Note: every value here is a machine-learned estimate of the named method's result; none was calculated or measured. Some random noise has been added.

Question: For one Mn atom in place of a host Si atom next to one Sb atom in place of a host Si atom in SiGe (F-43m), what is the neutral-pair binding energy (positive when the pair is more stable than its separate neutral parts) in estimated HSE06? Answer: about 1.9 eV.
The estimated HSE06 binding energy (separated minus paired, all defects neutral) for a defect pair in Ge (Fd-3m) with a single Pt atom replacing Ge next to interstitial O is 0.37 eV.
Applied to a vacant site bordered by two Te in substitutional positions in silicon with an extra Mo atom between lattice sites attached, estimated HSE06 gives the neutral-interstitial binding energy as about 2.4 eV.
The estimated HSE06 prediction for the pairwise binding energy of Ga on the Si sublattice adjacent to interstitial O in SiGe (remark: all defects neutral) is 0.5 eV.
The estimated HSE06 data give the interstitial-to-cluster binding energy for the complex formed when the Cl_i defect joins the dopant-decorated vacancy SV in germanium (remark: all defects neutral) as 2.59 eV.
The capture energy (drop in energy on adding one neutral interstitial to the neutral cluster) for the dopant-decorated vacancy C4V in germanium after capturing an interstitial Zn atom, according to estimated HSE06, is 4.1 eV.
The value we adopt for the estimated HSE06 pairwise binding energy of the nearest-neighbour pair of Al at a site normally held by Ge and a single Re atom replacing Ge in SiGe (F-43m) (remark: all defects neutral) is 0.37 eV.
As for the W_i defect and an interstitial Nb atom in adjacent positions in the Ge lattice, the binding energy (neutral pair relative to its separate neutral parts, positive if bound) with estimated HSE06 comes out at about 1.6 eV.
Going by estimated HSE06, the interstitial detachment energy (cost of moving the added interstitial far from the cluster, all species neutral) for a complex of one vacancy and four P on adjoining lattice sites in Ge (Fd-3m) with the Au interstitial attached should be 4.1 eV.
